Neural-network predictions for possibly hypothetical materials (not simulated directly)

Li2GeN2 (P21/c, No. 14) / ML-r²SCANh / ε_∞ 4.32
GeSe2 (Fdd2), N on Se's site / ML-r²SCAN+rVV10 with HSE06 band edges (remark: further charges may be stable) / acceptor ionization energy (0/1-) 0.85 eV
Nb4GaAg2As2S12 (P21212, No. 18) / ML-HSE06 / estimated E_gap 0.05 eV
Ga2TeSeCl2 (P21), (010) surface / ML-r2SCAN / ionisation energy 6.93 eV
Tl(0001)/1L-HfS2 junction / ML-r²SCAN+rVV10 with HSE06 band edges (remark: this method failed a lab check) / electron injection barrier 0.23 eV
MgCrP2O7 (P4/ncc, No. 130) / ML-r²SCAN+U and HSE06 / ε_∞ 2.70
BaO(100) [Fm-3m] on MgSe(100) [Fm-3m] / ML-r²SCAN+rVV10 (remark: this method failed a lab check) / work of interfacial separation 0.78 J m⁻²
YOF(0001) [R-3m] on Ba4Ta2O9(0001) [P63/m] / ML-r²SCAN+rVV10 (remark: this method failed a lab check) / work of interfacial separation 0.27 J m⁻²
ZrTe2(0001) [P-3m1]/RbF(100) [Fm-3m] / ML-r²SCAN+rVV10 with HSE06 band edges (remark: this method failed a lab check) / electron injection barrier 4.98 eV
Ti0.84Ta0.16Ox glass / ML-r²SCAN with HSE06's shift (remark: a learned potential made the glass; this method failed a lab check) / estimated Tauc gap 4.06 eV
MnGaCr4S8 (F-43m) / ML-r²SCAN+rVV10 / incompressibility 90 GPa
Bi4Co3O8 (I4/mmm, No. 139), Bi hopping between interstitial positions, ion charge: 3, path: the easiest / ML-r²SCAN+U on a learned potential's paths / E_m 0.83 eV